Q: What does ML-r2SCAN meta-GGA give for Hf2Cr2In (Immm)?
A: The bulk elastic modulus is 100 GPa.

Task: estimate the ML-r²SCAN+rVV10 result for amorphous Ba55Nb29Pb16 oxide (remark: a learned potential made the glass).
Answer: volumetric mass density 5.7 g/cc

Q: What does ML-r²SCAN+rVV10 give for C26H31CuRh3 (P1)?
A: The hole eff. mass is 11 m0.

Q: What does ML-r²SCAN+rVV10 give for the lanthanum(001)/magnesium fluoride (101) interface (remark: this method failed a lab check)?
A: The work of separation is 0.8 J/m2.